Machine-learning estimates, not calculations

Calculations on a vacancy of Mg next to interstitial F in MgO in Fm-3m with ML-DFT-HSE06 yield a binding energy Eb for neutral defects (> 0 is attractive) of 2.83 eV. With estimated DFT-HSE06, we obtain for a pair made of K in an interstitial position and As substituting for Ga in GaN a binding energy Eb for (As_{Ga}-K_{i}) (q = 0) from As_{Ga} (q = 0) + K_{i} (q = +1) + e⁻ (> 0 is attractive) of 0.42 eV. With surrogate DFT-HSE06, we obtain for a pair made of a missing Si atom and Y substituting for Si in zinc-blende SiGe (alloy in an ordered configuration) (remark: shallow levels aren't counted) a transition level ε(-/2-) measured down from the CBM of 0.36 eV. With surrogate DFT-HSE06, we obtain for a pair made of Ge substituting for Al and Ge substituting for Al in theta-Al2O3 a binding energy Eb for neutral defects (> 0 is attractive) of 1.43 eV.